Machine-learned estimates follow: all values approximate what the named method would give, and none is a calculation or measurement. Some random noise has been added.

[estimated HSE06] The defect-pair binding energy for rutile TiO2 with Y on the Ti sublattice sitting right next to a single Y atom replacing Ti (remark: all defects neutral) is about -0.53 eV.
Based on estimated r2SCAN, the relaxed separation work (lower of the values for leaving the impurity on the film or on the substrate) for a layer of Ba(110) on a substrate of calcium hexaboride-type LaB6(111) with O at a coverage of 1.75 ML sandwiched between them (remark: not checked against measurements) is estimated at 1.1 J/m2.
The estimated r2SCAN functional places the work of separation for Rh(001) deposited over 5.9e14 Cr atoms per square centimetre on CaF2(111) (fluorite structure) (remark: not checked against measurements) at 1.2 J/m2.
Q: What is the estimated HSE06 pair dissociation energy (energy needed to split the neutral pair into isolated neutral defects) for interstitial Sc adjacent to Cd at a site normally held by Si in SiGe? A: 2.5 eV.
For the 1NN complex of the La vacancy with the Au-on-Al substitution in LaAlO3, the defect-pair binding energy (all species neutral, positive for attraction) expected from estimated HSE06 is 1.1 eV.
Here the pairing energy (isolated neutral defects minus neutral pair, positive if bound) for a defect pair in monolayer MoS2 with an added Zn atom on top of the layer next to Sn substituting for Mo is given by estimated HSE06 as 1.9 eV.
Property: neutral complex binding energy; system: Ti on the Sn sublattice and the Al interstitial side by side in litharge-type SnO; estimated HSE06 value: 0.28 eV.
If estimated r2SCAN is used for W at an interstitial site at the Si(111) face beneath a layer of PdH (relaxed from COD 1539199) (remark: an idealized interface), the resulting best-site segregation energy is about -2.2 eV.
Checked the estimated HSE06 interstitial detachment energy (cost of moving the added interstitial far from the cluster, all species neutral) for the complex formed when Mo at an interstitial site joins the vacancy-centred N3V cluster in germanium and got 2.90 eV.
